These calculated values have been blurred a little, so none is exact.

Approximate DFT (r2SCAN) puts the lowest energy found relative to the nearest pair (charge -2, 4.25 Å apart) for Y_{Zr}-N_{O} in zircon-type ZrSiO4 at -0.59 eV.
Approximate r²SCAN+rVV10 with HSE06 band edges hole barrier for the titanium disilicide (001) [Fddd]/hexagonal cadmium sulfide (0001)A interface (remark: this method failed a lab check: a barrier's change between two metals on one substrate): about 2.03 eV.
The metastable transition level below conduction band (-2/-3) that approximate hybrid DFT (HSE06) assigns to V_{Zr}-V_{O} in zircon-type ZrSiO4 is about 1.81 eV.
According to approximate r²SCAN+rVV10 with HSE06 band edges, the electron barrier for the hexagonal tungsten mononitride (10-10)/orthorhombic barium disilicate (100) interface (remark: this method failed a lab check: a barrier's change between two metals on one substrate) equals about 5.51 eV.
Q: What is the approximate DFT (r2SCAN) activation energy of diffusion for migration of the Ru_{Mo}–V_{Mo} pair in molybdenum? A: 3.35 eV.
In approximate hybrid DFT (HSE06), the binding energy (positive if they attract) (Fermi level at the valence band's top) associated with Na_{Cu}-Cl_{O} in cuprite red copper oxide is 0.23 eV.
The approximate dielectric-dependent hybrid + SOC functional places the electron barrier from the first layer into the second for β-In0.25Ga1.75O3/β-Al1.25In0.25Ga0.5O3 on β-Ga2O3(−201) at about 0.9 eV.
Note that the approximate PBE0 binding energy (positive if they attract) (Hf_Al(0) + Hf_Al(0) → Hf_Al–Hf_Al(0)) for Hf on Al's site next to Hf on Al's site in wurtzite AlN (P63mc) is about 1.2 eV.
The predicted transition level above valence band (+1/-1) for C on O's site next to interstitial Li in beta-Ga2O3 (C2/m), using approximate DFT (r2SCAN), is about 2.44 eV.
Here the partition energy (inside Al0.25Ga0.75N less inside GaN) for the Ge-on-Al or Ge-on-Ga substitutional defect at the interface of Al0.25Ga0.75N on (0001) GaN (2D concentration of 2.85×10¹⁴ atoms per cm²) is given by approximate hybrid DFT (HSE06) as 0.09 eV.
